Approximate values: calculated results with some random noise added.

The entry for the Li-Ge pair (Li$_{\mathrm{i}}$–Ge$_{\mathrm{Si}}$) in quartz (SiO$_{2}$) (P3$_{2}$21) records the approximate HSE06 metastable transition level below conduction band (+1/0) as about 2.31 eV.
The value we adopt for the approximate HSE06 metastable transition level below conduction band (+4/+3) of B on Mg's site next to N on O's site in MgO (Fm-3m) (remark: B_Mg–N_O(+4) has rearranged away from the named sites; B_Mg–N_O(+4) may not be converged) is 4.8 eV.
Approximate HSE06 | the Sc-N pair (Sc$_{\mathrm{Hf}}$–N$_{\mathrm{O}}$) in ordered Hf$_{0.5}$Zr$_{0.5}$O$_{2}$ (Pc, ordered mixed crystal) | metastable transition level below conduction band (-1/-2) | about 3.2 eV
Modelling the H-C pair (H$_{\mathrm{i}}$–C$_{\mathrm{O}}$) in polar orthorhombic HfO$_{2}$ (Pca2$_{1}$) with approximate HSE06, one finds that the metastable transition level below conduction band (+2/+1) is 3.32 eV.
Density functional theory with approximate HSE06 puts the metastable transition level below conduction band (0/-1) for the Si-Si pair (Si$_{\mathrm{Zr}}$–Si$_{\mathrm{Zr}}$) in m-ZrO$_{2}$ at -0.60 eV.
The short answer is that the approximate HSE06 metastable transition level below conduction band (+2/+1) for Ge on Al's site next to Hf on Al's site in α-Al2O3 (R-3c) is 3.1 eV.
